Machine-learning estimates, not calculations

crystal	space group	case	theory	remark	result
4H-SiC	-	substitutional As on the C sublattice paired with Ga replacing a C atom	ML-estimated HSE06	shallow levels aren't counted	ε(+1/0) − E_V 0.99 eV
C	Fd-3m	one Au atom in place of a host C atom as a nearest neighbour of Ge at a site normally held by C	ML-predicted HSE06	shallow levels aren't counted	location of ε(+1/0) above the valence band edge 1.08 eV
alpha-Al2O3	R-3c	Li on Al's site next to interstitial Cl	ML-HSE06	shallow levels aren't counted	transition level above valence band (+3/+2) 0.26 eV
SiGe, ordered as zinc blende (the real alloy is random)	-	Be on Ge's site next to Cd on Si's site	surrogate HSE06	shallow levels aren't counted	location of ε(-1/-2) above the valence band edge 0.3 eV
wurtzite BeO	-	S on O's site next to Si on Be's site	ML-HSE06	shallow levels aren't counted	transition level above valence band (0/-2) 8.21 eV
zinc-blende AlAs	F-43m	In on Al's site next to Re on Al's site	ML-HSE06	shallow levels aren't counted	position of the +2/+1 level above the VBM 0.48 eV
wurtzite GaN	-	yttrium atom occupying a gallium site paired with a cobalt interstitial	ML-estimated HSE06	shallow levels aren't counted	energy of the +3/+2 transition above the valence band top 0.12 eV
wurtzite AlN	-	Cl replacing a N atom paired with substitutional Fe on the Al sublattice	estimated HSE06	shallow levels aren't counted	0/-1 charge-state transition energy above the VBM 5.27 eV
crystalline InGaZnO4, with Ga and Zn ordered in rows	-	Ga-on-Zn substitution in the first coordination shell of P on the Ga sublattice	ML-HSE06	shallow levels aren't counted	+3/+1 ionization level above the VBM 2.51 eV
beta-Si3N4	-	interstitial Li atom and Ge on the Si sublattice side by side	ML-predicted HSE06	shallow levels aren't counted	transition level for -1/-3 relative to the VBM 5.68 eV
monoclinic ZrO2	-	Re_Zr-Zn_Zr pair	ML-HSE06	shallow levels aren't counted	transition level above valence band (+1/0) 2.62 eV
α-quartz SiO2	-	Na_Si substitution paired with a fluorine atom at an interstitial site	surrogate HSE06	shallow levels aren't counted	ε(-2/-3) above the valence band maximum 4.45 eV
orthorhombic Si2N2O	-	Si_i defect and Sb occupying one Si site side by side	surrogate HSE06	shallow levels aren't counted	transition level above valence band (0/-1) 3.92 eV
rutile GeO2	P42/mnm	complex of Na substituting for Ge and a Be interstitial	ML-predicted HSE06	shallow levels aren't counted	ε(+1/0) above the valence band maximum 0.51 eV
B1 MgO	-	pair made of a Nb dopant on a Mg site and vanadium at an interstitial site	ML-hybrid DFT (HSE06)	shallow levels aren't counted	(5+/6+) defect level above the top of the valence band 1.36 eV
polar orthorhombic HfO2	-	Nb_Hf-S_O pair	surrogate HSE06	shallow levels aren't counted	+3/+1 charge-state transition energy above the VBM 1.77 eV